Machine-learning estimates, not calculations

{"compound": "monoclinic bismuth diselenide (100) grown on trigonal SrZn2As2(10-11)", "method": "ML-estimated r2SCAN+rVV10", "work of separation [J/m²]": 0.64}
{"compound": "tetragonal pentatantalum trisilicide (110) grown on silica(100) [P4_12_12]", "method": "ML-estimated r2SCAN+rVV10", "remark": "this method failed a lab check: work of separation", "work of separation [J/m²]": 2.74}
{"compound": "P6/mmm TaB2(10-12) on I41md NbP(101)", "method": "ML-estimated r2SCAN+rVV10", "work of separation [J/m²]": 3.2}
{"compound": "hexagonal aluminum nitride (10-10) grown on cubic lanthanum phosphide (100)", "method": "ML-estimated r2SCAN+rVV10", "work of separation [J/m²]": 1.11}
{"compound": "I-42d CaGeN2(001) on Fd-3m Ge(110)", "method": "ML-estimated r2SCAN+rVV10", "work of separation [J/m²]": 1.75}
{"compound": "cubic Ni3Ge(100) grown on orthorhombic titanium monosilicide (210)", "method": "ML-estimated r2SCAN+rVV10", "work of separation [J/m²]": 4.92}
{"compound": "Fm-3m PtIn2(111) on I41/a SrWO4(001)", "method": "ML-estimated r2SCAN+rVV10", "remark": "this method failed a lab check: work of separation", "work of separation [J/m²]": 0.49}
{"compound": "trigonal Co2AlSi2(11-20) grown on MoSi2-type TaNi2(001)", "method": "ML-estimated r2SCAN+rVV10", "work of separation [J/m²]": 3.96}
{"compound": "tetragonal titanium hydride (101) grown on face-centered cubic nickel(111)", "method": "ML-estimated r2SCAN+rVV10", "work of separation [J/m²]": 3.48}
{"compound": "hexagonal molybdenum monocarbide (11-20) grown on monoclinic yttrium tantalate (001)", "method": "ML-estimated r2SCAN+rVV10", "remark": "this method failed a lab check: work of separation", "work of separation [J/m²]": 1.99}
{"compound": "tetragonal NbPd3(112) grown on hexagonal terbium(10-10)", "method": "ML-estimated r2SCAN+rVV10", "work of separation [J/m²]": 3.37}
{"compound": "tetragonal tungsten disilicide (101) grown on cubic iron(110)", "method": "ML-estimated r2SCAN+rVV10", "work of separation [J/m²]": 4.19}
{"compound": "rhombohedral diyttrium carbide (0001) grown on trigonal platinum diselenide (0001)", "method": "ML-estimated r2SCAN+rVV10", "work of separation [J/m²]": 2.8}
{"compound": "cubic trivanadium silicide (110) grown on AuCu3-type TmIn3(100)", "method": "ML-estimated r2SCAN+rVV10", "work of separation [J/m²]": 3.34}
{"compound": "P6/mmm ZrB2(0001) on F-43m YNiBi(110)", "method": "ML-estimated r2SCAN+rVV10", "remark": "this method failed a lab check: work of separation", "work of separation [J/m²]": 3.04}
{"compound": "cubic calcium(111) grown on hexagonal chromium aluminum carbide (0001)", "method": "ML-estimated r2SCAN+rVV10", "work of separation [J/m²]": 2.47}